La(111) on top of TiN(110) (rock salt type); ML-r2SCAN+rVV10 (remark: this method failed a lab check); ideal work of separation 3.17 J/m2
hexagonal Ru(0001)/tetragonal YSi₂(001) interface; ML-r2SCAN+rVV10 (remark: this method failed a lab check); ideal work of separation 4.44 J/m2
Sn₂Ca₂S₅ in Cmc2₁, nitrogen-on-sulfur substitution; ML-r2SCAN+rVV10 with HSE06 band edges (remark: further charges may be stable); acceptor ionization energy (-1/0) 0.55 eV
In₀.₃₇₅Al₀.₆₂₅As₀.₅₆₂₅P₀.₄₃₇₅/Cd₀.₃₇₅Mg₀.₆₂₅S₀.₇₅Se₀.₁₂₅Te₀.₁₂₅ heterostructure, (110) orientation, at the in-plane lattice constant of InP; ML-HSE06+SOC (remark: this method failed a lab check); hole barrier from In₀.₃₇₅Al₀.₆₂₅As₀.₅₆₂₅P₀.₄₃₇₅ into Cd₀.₃₇₅Mg₀.₆₂₅S₀.₇₅Se₀.₁₂₅Te₀.₁₂₅ 0.99 eV
amorphous SiO2/HfO2 with an oxide layer of 75% V and 25% Mo; ML-r²SCAN (remark: a learned potential made the glass; this method failed a lab check; the HfO2 is largely crystalline); ΔV_th -0.239 V
single-layer MoTe₂/graphite interface; ML-r2SCAN+rVV10 with HSE06 band edges (remark: this method failed a lab check); Schottky barrier to the conduction band 0.85 eV
Al₂CaLi₆Si₆O₂₀ in P6₃; ML-r²SCAN; effective mass of electrons 4.5 m_e
NiCa₂C₄ in Ibam; ML-r²SCAN; G 41.0 GPa